| Crystal | Space group | Functional | Effective electron mass in the c direction [m_0] |
|---|---|---|---|
| monoclinic Ca3Al2P4 | C2/c | ML-r²SCAN | 0.93 |
| Li7BiSe2 | Immm | ML-r²SCAN | 0.39 |
| monoclinic CeCoO2F2 | P2_1 | ML-r²SCAN+rVV10 | 39 |
| orthorhombic ZnTeO4 | Pnma | ML-r²SCAN | 0.37 |
| monoclinic C10Cs10K2O8S2 | P2_1/c | ML-r²SCAN+rVV10 | 2.12 |
| Li2GaP15 | P4/mnc | ML-r²SCAN | 0.80 |
| triclinic Pb5(NbO4)3I | P1 | ML-r²SCAN | 1.58 |
| triclinic TlAlNbF6 | P-1 | ML-r²SCAN+U | 7.4 |